Al6Cu6TeSe2S9 (space group P-1, #2); ML-r2SCAN; hole mass 1.79 m_e